Task: estimate the ML-r²SCAN result for the a-SiO2/a-HfO2 heterostructure with a ternary oxide interlayer of 75 cation% Gd and 25 cation% Pa (remark: a learned potential made the glass; this method failed a lab check; the HfO2 is largely crystalline).
Answer: threshold shift -0.30 V